Calculated results with some random noise added

## baddeleyite-type HfO₂, magnesium–vacancy defect pair (Mg_{Hf}–V_{O})
approximate HSE results
binding energy (positive if they attract) (Mg_Hf(-2) + v_O(0) → Mg_Hf–v_O(-2)): -0.32 eV